crystal  symmetry  system  method  remark  transition level above valence band (+1/0) [eV]
B2IMgO9Ra2  R-3  Ra-site Yb  ML-HSE06  further charges may be stable  1.00